These calculated values have been blurred a little, so none is exact

When the Sr–H complex (Sr_Hf–Hᵢ) in baddeleyite-type hafnium oxide is calculated with approximate hybrid DFT (HSE06) (remark: the host may rearrange around Sr_Hf–H_i(+1); the host may rearrange around Sr_Hf(0)), the binding energy ((Sr_Hf-Hᵢ)⁺ formed from Sr_Hf⁰ + Hᵢ⁺, isolated defects minus complex) is 0.36 eV.